These calculated values have been blurred a little, so none is exact

With approximate HSE, we obtain for the B-Sc pair (B_Al–Sc_Al) in 2H-AlN a transition level above valence band (+1/0) of 0.22 eV.

With approximate HSE, we obtain for the Al–vacancy pair (Al_Ge–V_Ge) in diamond-cubic Ge (Fd3̄m, cubic) a binding energy (positive if they attract) (Fermi level at the conduction band's bottom) of 0.03 eV.

Calculations on migration of the C_O–V_O pair in polar orthorhombic HfO₂ (Pca2₁, orthorhombic) (neutral charge state) with approximate r²SCAN yield a migration barrier (along [0 0 1]) of 1.42 eV.

Calculations on the N-Sn pair (N_O–Sn_Si) in alpha-quartz SiO₂ with approximate HSE yield a binding energy (positive if they attract) (between neutral defects) of 0.17 eV.

With approximate r²SCAN, we obtain for migration of the Fe_B–V_B pair in zinc-blende BN (F4̄3m, cubic) (3- charge state, unpaired electrons: 1) a migration barrier (in all three dimensions) of 4.47 eV.

With approximate HSE, we obtain for the Mg-Sn pair (Mg_Zn–Sn_In) in ZnGaInO₄ (P2/m, monoclinic) (ordered arrangement of the alloy atoms) a binding energy (positive if they attract) (Fermi level at mid-gap) of 0.24 eV.

Calculations on the La-Sr pair (La_Zr–Sr_Hf) in ordered Hf₀.₅Zr₀.₅O₂ (Pc, monoclinic) (ordered arrangement of the alloy atoms) with approximate HSE yield a transition level below conduction band (-1/-3) of 4.03 eV.

With approximate HSE, we obtain for the Hf-N pair (Hf_La–N_O) in hexagonal La₂O₃ (P3̄m1, trigonal) (remark: a level of Hf_La–N_O(-1) may be missing) a transition level above valence band (0/-1) of 5.22 eV.

With approximate HSE, we obtain for the Ge-H pair (Ge_Si–Hᵢ) in beta-Si₃N₄ a binding energy (positive if they attract) (between neutral defects) of 0.65 eV.

Calculations on the N-Zr pair (N_O–Zr_Sc) in cubic Sc₂O₃ with approximate HSE yield a binding energy (positive if they attract) (N_O(-1) + Zr_Sc(+1) → N_O–Zr_Sc(0)) of 0.23 eV.

With approximate HSE, we obtain for the Ga-vacancy pair (Ga_Al–V_Al) in θ-Al₂O₃ (C2/m, monoclinic) a transition level above valence band (+1/0) of 0.57 eV.

Calculations on the F-vacancy pair (F_O–V_Zr) in monoclinic ZrO₂ with approximate HSE (remark: the host may rearrange around F_O–v_Zr(+1); the host may rearrange around F_O–v_Zr(0); F_O–v_Zr can rearrange into a lower defect) yield a transition level above valence band (+1/0) of 1.25 eV.

Calculations on the Cd-Mn pair (Cd_Ga–Mn_Ga) in wurtzite GaN (P6₃mc, hexagonal) with approximate HSE yield a binding energy (positive if they attract) (between neutral defects) of 0.99 eV.

With approximate HSE, we obtain for Ga on Ge's site next to N on O's site in rutile GeO2 (P42/mnm) (remark: Ga_Ge–N_O(+4) may not be converged; Ga_Ge–N_O(+3) has rearranged away from the named sites) a transition level above valence band (+4/+3) of 0.42 eV.

With approximate HSE, we obtain for As on Si's site next to Te on Si's site in diamond cubic Si (Fd-3m) a transition level above valence band (+2/+1) of -0.38 eV.

With approximate HSE, we obtain for the O-vacancy pair (O_P–V_P) in zinc-blende InP (F4̄3m, cubic) (remark: the host may rearrange around O_P–v_P(+2)) a binding energy (positive if they attract) (O_P(+1) + v_P(+1) → O_P–v_P(+2)) of -0.14 eV.

Calculations on the Ge-H pair (Ge_C–Hᵢ) in cubic diamond (C) with approximate HSE (remark: Ge_C–H_i(0) is lower with its parts further apart) yield a transition level above valence band (0/-1) of 3.87 eV.

With approximate HSE, we obtain for Mg on Ti's site next to Mg on Ti's site in rutile TiO2 (P42/mnm) (remark: sensitive to the host's soft mode; the host may rearrange around Mg_Ti–Mg_Ti(0)) a binding energy (positive if they attract) (Mg_Ti(0) + Mg_Ti(0) → Mg_Ti–Mg_Ti(0)) of 0.91 eV.

Calculations on diffusion of interstitial Br in zinc-blende ZnSe (F4̄3m, cubic) (1- charge state) with approximate HSE yield a migration barrier (in all three dimensions) of 0.06 eV.

With approximate HSE, we obtain for the F-Mg pair (F_O–Mg_Zn) in B4 ZnO a binding energy (positive if they attract) (Fermi level at the conduction band's bottom) of -0.09 eV.

Calculations on Be on B's site next to a vacancy of As in cubic BAs (F-43m) with approximate HSE (remark: Be_B–v_As can rearrange into a lower defect; v_As(0) can rearrange into a lower defect) yield a binding energy (positive if they attract) (between neutral defects) of 2.63 eV.

With approximate HSE, we obtain for the Sc-vacancy pair (Sc_Si–V_Si) in 4H-SiC (remark: Sc_Si–v_Si(0) can rearrange into a lower defect; the host may rearrange around Sc_Si–v_Si(0); Sc_Si–v_Si(-1) can rearrange into a lower defect; Sc_Si–v_Si can rearrange into a lower defect) a transition level above valence band (0/-1) of 1.13 eV.

Calculations on the Si-Te pair (Si_Ga–Te_As) in CuAu-I ordered In₀.₅Ga₀.₅As (P4̄m2, tetragonal) (ordered arrangement of the alloy atoms) with approximate HSE yield a binding energy (positive if they attract) (between neutral defects) of -0.35 eV.

Calculations on substitutional Al on the Si site in zircon-type HfSiO₄ with approximate HSE yield a transition level above valence band (0/-1) of 0.3 eV.

Calculations on N on O's site next to interstitial H in MgO (Fm-3m) with approximate HSE (remark: N_O–H_i(+4) may not be converged) yield a binding energy (positive if they attract) (N_O(+3) + H_i(+1) → N_O–H_i(+4)) of -0.42 eV.

Calculations on a Ga interstitial in β-Ga₂O₃ with approximate HSE yield a transition level above valence band (+3/+1) of 4.15 eV.

Calculations on the Cl-Mg pair (Cl_O–Mg_Cu) in cuprite (Cu₂O) with approximate HSE (remark: Cl_O–Mg_Cu(0) can rearrange into a lower defect; Cl_O–Mg_Cu can rearrange into a lower defect) yield a transition level above valence band (+1/0) of 0.69 eV.

With approximate r²SCAN, we obtain for diffusion of interstitial Ag in tetragonal TiSrO₃ (I4/mcm, tetragonal) (1+ charge state) a migration barrier (in all three dimensions) of 1.16 eV.

Calculations on the O-P pair (O_S–P_S) in molybdenite (MoS₂) (P6₃/mmc, hexagonal) with approximate HSE yield a binding energy (positive if they attract) (Fermi level at mid-gap) of -0.18 eV.

Calculations on diffusion of interstitial Cr in tetragonal SnO (P4/nmm, tetragonal) (1+ charge state, unpaired electrons: 3) with approximate r²SCAN (remark: If the spin changes on the way, to 5 unpaired electrons, the barrier in r2SCAN could be as low as 1.24 eV; If the spin changes on the way, to 5 unpaired electrons, the barrier in HSE06 could be as low as 1.06 eV) yield a migration barrier (within the (0 0 1) plane) of 1.75 eV.